Crystal, Method, Remark, Young's modulus of elasticity [GPa]
ITZO glass (Sn:Zn:In = 43:28:29), ML-r2SCAN+rVV10, a learned potential made the glass, 115
amorphous Cu45Co30N25, ML-r²SCAN, a learned potential made the glass; the modulus is about 15% above a fully relaxed glass's, 94
Sn-In-Si-O glass (cation ratio Sn:In:Si = 53:25:22), ML-r2SCAN+rVV10, a learned potential made the glass, 106
Si-Ba-Al-O glass (cation ratio Si:Ba:Al = 56:36:8), ML-r2SCAN+rVV10, a learned potential made the glass, 55
amorphous W40Zr28Y21B11 oxide, ML-r2SCAN+rVV10, a learned potential made the glass, 66
Zn-In-Ge-O glass (cation ratio Zn:In:Ge = 66:17:17), ML-r2SCAN+rVV10, a learned potential made the glass, 91
La-Ti-Nb-O glass (cation ratio La:Ti:Nb = 41:30:29), ML-r2SCAN+rVV10, a learned potential made the glass, 87
amorphous Al48Si34Zr18 oxide, ML-r2SCAN+rVV10, a learned potential made the glass, 108
Zr27.8Sc10.3O44N18 glass, ML-r2SCAN+rVV10, a learned potential made the glass, 147
(Te0.68Zr0.32)O2 glass, ML-r2SCAN+rVV10, a learned potential made the glass, 55
W-Ge-Zn-Ga-O glass (cation ratio W:Ge:Zn:Ga = 37:27:22:14), ML-r2SCAN+rVV10, a learned potential made the glass, 48.6
"Se-Ge-Te-Si glass (24 at.% Ge, 17 at.% Te and 7 at.% Si, balance Se)", ML-r2SCAN+rVV10, a learned potential made the glass, 16.2